Surrogate-model predictions for materials that may not exist:

interface of In₀.₁₈₇₅Al₀.₁₂₅Ga₀.₆₈₇₅As with Al₀.₈₁₂₅Ga₀.₁₈₇₅As on InP(001) / ML-HSE06 + SOC (remark: this method failed a lab check) / electron barrier from the first layer into the second: 0.4 eV
AlAs0.625Sb0.375/Al0.375Ga0.625As0.875Sb0.125 on InAs(001) / ML-HSE06 + SOC (remark: this method failed a lab check) / electron barrier from the first layer into the second: -0.4 eV
interface of In₀.₆₈₇₅Al₀.₃₁₂₅As₀.₅₆₂₅Sb₀.₄₃₇₅ with Hg₀.₁₂₅Cd₀.₆₈₇₅Mg₀.₁₈₇₅Se on InAs(001) / ML-HSE06 + SOC (remark: this method failed a lab check) / electron barrier from the first layer into the second: -0.3 eV
interface of In₀.₀₆₂₅Al₀.₉₃₇₅As with Al₀.₆₂₅Ga₀.₃₇₅As₀.₈₇₅Sb₀.₁₂₅ on Ge(001) / ML-HSE06 + SOC (remark: this method failed a lab check) / electron barrier from the first layer into the second: 0.2 eV
interface of Si₀.₀₆₂₅Ge₀.₉₃₇₅ with Si₀.₈₇₅Ge₀.₁₂₅ on Ge(110) / ML-HSE06 + SOC (remark: this method failed a lab check) / electron barrier from the first layer into the second: -0.4 eV
In0.625Ga0.375As/Al0.5Ga0.5As0.625Sb0.375 on InP(001) / ML-HSE06 + SOC (remark: this method failed a lab check) / electron barrier from the first layer into the second: 0.9 eV
interface of AlP with Hg₀.₁₂₅Zn₀.₈₇₅S on ZnS₀.₉₃₇₅Se₀.₀₆₂₅(001) / ML-HSE06 + SOC (remark: this method failed a lab check) / electron barrier from the first layer into the second: 0.2 eV
interface of Al₀.₇₅Ga₀.₂₅As with Si on Si₀.₂₅Ge₀.₇₅(001) / ML-HSE06 + SOC (remark: this method failed a lab check) / electron barrier from the first layer into the second: -0.7 eV
interface of Cd₀.₂₅Mg₀.₇₅S with In₀.₃₇₅Ga₀.₆₂₅P on GaP(110) / ML-HSE06 + SOC (remark: this method failed a lab check) / electron barrier from the first layer into the second: 0.0 eV
interface of In₀.₁₈₇₅Al₀.₀₆₂₅Ga₀.₇₅As with In₀.₂₅Al₀.₇₅As₀.₃₁₂₅Sb₀.₆₈₇₅ on GaAs(001) / ML-HSE06 + SOC (remark: this method failed a lab check) / electron barrier from the first layer into the second: 0.2 eV
interface of InAs with In₀.₆₈₇₅Al₀.₃₁₂₅As₀.₄₃₇₅Sb₀.₅₆₂₅ on AlAs₀.₂₅P₀.₇₅(001) / ML-HSE06 + SOC (remark: this method failed a lab check) / electron barrier from the first layer into the second: 0.4 eV
interface of InP with In₀.₆₂₅Ga₀.₃₇₅As on In₀.₁₂₅Ga₀.₈₇₅Sb(001) / ML-HSE06 + SOC (remark: this method failed a lab check) / electron barrier from the first layer into the second: -0.4 eV
interface of InAs with In₀.₂₅Al₀.₅Ga₀.₂₅As₀.₁₈₇₅Sb₀.₈₁₂₅ on In₀.₆₈₇₅Ga₀.₃₁₂₅As(001) / ML-HSE06 + SOC (remark: this method failed a lab check) / electron barrier from the first layer into the second: 1.2 eV
interface of In₀.₅₆₂₅Al₀.₄₃₇₅As with AlAs on GaAs(001) / ML-HSE06 + SOC (remark: this method failed a lab check) / electron barrier from the first layer into the second: 0.1 eV
CdS0.5Se0.5/InAs0.0625P0.9375 on InP(001) / ML-HSE06 + SOC (remark: this method failed a lab check) / electron barrier from the first layer into the second: 0.2 eV
interface of AlAs with Si₀.₉₃₇₅Sn₀.₀₆₂₅ on Ge(001) / ML-HSE06 + SOC (remark: this method failed a lab check) / electron barrier from the first layer into the second: -0.5 eV
interface of GaP with In₀.₀₆₂₅Al₀.₉₃₇₅P on In₀.₁₈₇₅Ga₀.₈₁₂₅P(001) / ML-HSE06 + SOC (remark: this method failed a lab check) / electron barrier from the first layer into the second: -0.4 eV
interface of MgS with MgS₀.₆₂₅Se₀.₃₇₅ on GaAs(001) / ML-HSE06 + SOC (remark: this method failed a lab check) / electron barrier from the first layer into the second: -0.1 eV
interface of InAs with In₀.₈₁₂₅Ga₀.₁₈₇₅As on InP(110) / ML-HSE06 + SOC (remark: this method failed a lab check) / electron barrier from the first layer into the second: 0.0 eV
interface of AlAs with Al₀.₂₅Ga₀.₇₅As₀.₃₇₅P₀.₆₂₅ on GaAs(110) / ML-HSE06 + SOC (remark: this method failed a lab check) / electron barrier from the first layer into the second: 0.1 eV
interface of Zn₀.₃₁₂₅Cd₀.₆₈₇₅Se with ZnSe on InP(110) / ML-HSE06 + SOC (remark: this method failed a lab check) / electron barrier from the first layer into the second: 0.3 eV
InP/Al0.9375Ga0.0625As0.625Sb0.375 on InP(001) / ML-HSE06 + SOC (remark: this method failed a lab check) / electron barrier from the first layer into the second: 0.6 eV
interface of In₀.₇₅Ga₀.₂₅P with In₀.₀₆₂₅Al₀.₉₃₇₅As₀.₀₆₂₅P₀.₉₃₇₅ on In₀.₇₅Al₀.₂₅P(001) / ML-HSE06 + SOC (remark: this method failed a lab check) / electron barrier from the first layer into the second: -0.1 eV
AlP/In0.125Ga0.875P on GaAs(001) / ML-HSE06 + SOC (remark: this method failed a lab check) / electron barrier from the first layer into the second: 0.4 eV
interface of ZnTe₀.₃₁₂₅Se₀.₆₈₇₅ with Si₀.₉₃₇₅Ge₀.₀₆₂₅ on GaAs(001) / ML-HSE06 + SOC (remark: this method failed a lab check) / electron barrier from the first layer into the second: -0.7 eV
interface of In₀.₇₅Al₀.₂₅As₀.₈₇₅Sb₀.₁₂₅ with GaSb on GaSb(001) / ML-HSE06 + SOC (remark: this method failed a lab check) / electron barrier from the first layer into the second: 0.6 eV
interface of AlAs with GaAs₀.₆₂₅Sb₀.₃₇₅ on In₀.₁₂₅Al₀.₈₇₅As(001) / ML-HSE06 + SOC (remark: this method failed a lab check) / electron barrier from the first layer into the second: 0.0 eV
interface of Si₀.₅Ge₀.₅ with Si₀.₇₅Ge₀.₂₅ on Si₀.₃₇₅Ge₀.₆₂₅(001) / ML-HSE06 + SOC (remark: this method failed a lab check) / electron barrier from the first layer into the second: -0.2 eV
interface of GaAs with In₀.₉₃₇₅Al₀.₀₆₂₅P on InP(001) / ML-HSE06 + SOC (remark: this method failed a lab check) / electron barrier from the first layer into the second: 0.2 eV
interface of AlSb with AlP₀.₂₅Sb₀.₇₅ on GaSb(001) / ML-HSE06 + SOC (remark: this method failed a lab check) / electron barrier from the first layer into the second: -0.3 eV
interface of In₀.₉₃₇₅Ga₀.₀₆₂₅As₀.₆₈₇₅P₀.₃₁₂₅ with AlAs₀.₃₇₅Sb₀.₆₂₅ on InP(110) / ML-HSE06 + SOC (remark: this method failed a lab check) / electron barrier from the first layer into the second: 0.8 eV
In0.3125Ga0.6875As0.3125Sb0.6875/Al0.6875Ga0.3125As0.5Sb0.5 on InAs(001) / ML-HSE06 + SOC (remark: this method failed a lab check) / electron barrier from the first layer into the second: 0.6 eV